Please note that all values here are machine-learned estimates of the indicated method's results, not actual calculations or measurements. Some random noise has been added.

The predicted defect-pair binding energy for an extra Zr atom between lattice sites next to interstitial Pt in rock-salt MgO (remark: all defects neutral), using ML-predicted HSE06, is 5.7 eV.
We consider C at a site normally held by Ge directly beside a vacant Ge site in SiGe (F-43m), for which the ML-predicted HSE06 pair stabilization energy (energy saved by combining two neutral defects into a neutral complex) is 0.2 eV.
The ML-predicted HSE06 functional places the defect binding energy (pair and separate parts all uncharged, positive means bound) for Au on the Zr sublattice as a nearest neighbour of an interstitial Ti atom in zircon, ZrSiO4 at about 8.1 eV.
At the ML-predicted HSE06 level, the defect-pair binding energy for a pair of adjacent defects in rhombohedral LaAlO3 comprising Zn substituting for La and an extra Na atom between lattice sites (remark: all defects neutral) is 6.5 eV.
The impurity-modified work of separation obtained with ML-predicted r2SCAN for an interface holding O at 0.82 monolayer coverage between Au(001) and C-ended tungsten carbide-type WC(0001) (remark: not checked against measurements) is 0.1 J/m².
For bixbyite In2O3 containing the Ba-on-In substitution and a single In vacancy as nearest neighbours, we find the ML-predicted HSE06 defect-pair binding energy (all species neutral, positive for attraction) to be 1.2 eV.
Turning to the Ca-on-W substitution and an adsorbed Zr atom on neighbouring sites in monolayer WS2, the ML-predicted HSE06 neutral complex binding energy amounts to 3.0 eV.
In the case of the B_i defect directly beside the Li interstitial in GeO2 (P42/mnm), the neutral complex binding energy from ML-predicted HSE06 is about -0.3 eV.
Q: What is the ML-predicted r2SCAN interface segregation energy (lowest-energy interface site minus semiconductor bulk site) for F at an interstitial site at the SiGe(001) face beneath a layer of Li (bcc) (remark: an idealized interface)? A: -0.2 eV.
When the W(110)/rock salt-type ZrN(001) boundary decorated with H at a dose of 2.4e14 cm^-2 (remark: this method has passed no lab check, and failed one on pairs that react) is treated with ML-predicted r2SCAN+rVV10, the interfacial work of separation (both surfaces relaxed, impurity retained by the one that binds it more strongly) is 2.8 J/m2.
The table lists the ML-predicted r2SCAN+rVV10 relaxed interfacial work of separation for Ti2N(101) (anti-rutile structure) covered first with 3/4 ML of N and then with Ag(111) (remark: this method has passed no lab check, and failed one on pairs that react) as 1.50 J/m2.
